Estimates for ideal, clean interfaces

cubic HgPo (100) on an orthorhombic Ca$_{3}$VN$_{3}$ (100) substrate; estimated r2SCAN+rVV10 (remark: this method failed a lab check: work of separation); interface separation energy 1.04 J m-2
tetragonal Mo$_{5}$Si$_{3}$ (110) on a cubic YbPd (110) substrate; estimated r2SCAN+rVV10; interface separation energy 2.77 J m-2
cubic ThN (100) on a tetragonal Mo$_{5}$Ge$_{3}$ (110) substrate; estimated r2SCAN+rVV10; interface separation energy 2.54 J m-2
Pm-3m RbGeI3(110) on I-43m Li3NbO4(100); estimated r2SCAN+rVV10; interface separation energy 0.2 J m-2
hexagonal Os (0001) on a monoclinic TaSb$_{2}$ (10$\bar{1}$) substrate; estimated r2SCAN+rVV10; interface separation energy 2.5 J m-2
orthorhombic Nb$_{2}$C (100) on an orthorhombic SrCaGe (001) substrate; estimated r2SCAN+rVV10 (remark: this method failed a lab check: work of separation); interface separation energy 1.88 J m-2
Zn (0001)/C-terminated Ti$_{3}$AlC (111) (antiperovskite structure); estimated r2SCAN+rVV10 (remark: this method has passed no lab check, and failed one on pairs that react); work of interfacial separation per unit area 2.16 J m-2
tetragonal MnAl (001) on a trigonal La$_{2}$O$_{2}$S (01$\bar{1}$1) substrate; estimated r2SCAN+rVV10 (remark: this method failed a lab check: work of separation); interface separation energy 1.25 J m-2